Estimates for ideal, clean interfaces

| Compound | Method | Remark | Ideal work of separation [J/m2] |
|---|---|---|---|
| Cu2GeTe3(010) grown on SiO2(110) (I-42d) | estimated r2SCAN+rVV10 | this method failed a lab check: work of separation | 0.53 |
| Hf3Ge2(100) grown on Mo2GaC(0001) | estimated r2SCAN+rVV10 | - | 4.28 |
| Cu3Au(110) grown on FePt(100) | estimated r2SCAN+rVV10 | - | 4.26 |
| HgIn(10-14) grown on Gd3BiO3(001) | estimated r2SCAN+rVV10 | this method failed a lab check: work of separation | 0.91 |
| P63/mmc Co(10-11) on P41212 SiO2(001) | estimated r2SCAN+rVV10 | this method failed a lab check: work of separation | 2.02 |
| Pbcn Mo2C(010) on P63/mmc Nb2AlC(0001) | estimated r2SCAN+rVV10 | - | 5.16 |
| HoHg(100) grown on Sb2Te2Se(0001) | estimated r2SCAN+rVV10 | this method failed a lab check: work of separation | 2.26 |
| CuSe2(001) grown on TiAl(001) | estimated r2SCAN+rVV10 | - | 4.52 |
| Au(100) grown on W2B(001) | estimated r2SCAN+rVV10 | - | 4.24 |
| I4/mcm Ba3TiS5(001) on P4/nmm SnO(001) | estimated r2SCAN+rVV10 | - | 0.48 |
| Li3Sb(111) grown on MnTe(0001) | estimated r2SCAN+rVV10 | - | 0.61 |
| 1T'-MoTe2(001) grown on YPO4(100) | estimated r2SCAN+rVV10 | this method failed a lab check: work of separation | 0.37 |
| TiAl3(112) grown on HoTl(100) | estimated r2SCAN+rVV10 | - | 2.58 |
| Cu2ZnGeSe4(001) grown on SnO(001) | estimated r2SCAN+rVV10 | - | 0.68 |
| Fm-3m Ag(111) on Cmcm SrSn(010) | estimated r2SCAN+rVV10 | - | 1.12 |
| PtCoO2(01-12) grown on FeSe2(010) | estimated r2SCAN+rVV10 | this method failed a lab check: work of separation | 0.94 |
| Fm-3m ScS(100) on Fm-3m Pd(111) | estimated r2SCAN+rVV10 | - | 3.09 |
| Pnma Ir2Si(010) on I41/a SrMoO4(001) | estimated r2SCAN+rVV10 | this method failed a lab check: work of separation | 0.69 |
| P63/mmc Ti2GaN(0001) on Pm-3m LaCd(110) | estimated r2SCAN+rVV10 | - | 2.82 |
| F-43m ZnS(110) on Cmcm La3TaO7(001) | estimated r2SCAN+rVV10 | - | 1.12 |
| MoP(10-11) grown on TiTe2(0001) | estimated r2SCAN+rVV10 | - | 1.2 |
| ScB12(111) grown on CdTe(111)B | estimated r2SCAN+rVV10 | this method failed a lab check: work of separation | 1.23 |
| Fm-3m Pb(111) on R-3m KTbS2(10-14) | estimated r2SCAN+rVV10 | this method failed a lab check: work of separation | 0.49 |
| Pm-3m ScPt3(111) on Fm-3m Li2O(111) | estimated r2SCAN+rVV10 | this method failed a lab check: work of separation | 1.25 |